Estimates, from a fitted model

For each compound: ML-estimated Debye temperature [K]; ML-estimated atomic volume Ω [Å³]; ML-estimated polycrystalline shear modulus [GPa]
Sr3.92Yb0.08Bi3 is 150, 36.6, 17.0
SrLi2Si is 360, 22.6, 22.0
SrCu2P1.8Sb0.2 is 290, 17.81, 39.1
CaZn2Cu2 is 280, 17.62, 26.7
Mg3Sb1.4925Bi0.4975Te0.0075S0.0025 is 210, 26.5, 14.8
Ce3LuB is 170, 27.1, 23.5
Ir0.58Rh0.36Se1.8Te0.2 is 240, 19.42, 45.6
Lu0.9Fe6Al2.4Sn3.6 is 360, 15.79, 62
Ga12Pt4Br [No. 204] is 250, 17.80, 35.7
BaAg0.1Cu1.9SnS4 [No. 144] is 270, 23.3, 24.4
Ag5Fe2O6 is 250, 13.11, 25.1
Mg3Sb2Ru2 is 300, 18.54, 46.0
YNiPt5 is 280, 16.37, 80
Si4Ag4Ge5 is 290, 19.19, 32.8
Cu0.62Rh0.38 is 360, 12.61, 66
B0.9Ge0.1 is 960, 8.65, 144
Si12PIr9Pt3 is 330, 14.17, 94
BaPt2Ga2 is 190, 21.7, 29.6
AuP2 is 280, 18.55, 41.3
Al13Eu is 410, 18.65, 38.4
Ba6Bi4Pt3O15 is 240, 16.98, 34.6
ZrPd2B [No. 139] is 260, 14.05, 48.5
NdSe2 [No. 129] is 250, 24.3, 36.7
Cr2CS is 560, 11.03, 99